Estimates from a network trained on simulations for possibly hypothetical materials (not calculations)

We ran ML-r2SCAN on Ac2Si2Se7(10-1) (space group P21/c) and found that its ionization energy is 5.48 eV.

We ran ML-r2SCAN on B and Cd on each other's sites in Cd6Ba3B4O12F8 (space group P1) (charge: 0) and found that its defect formation energy E_form of a closely spaced antisite pair is 2.60 eV.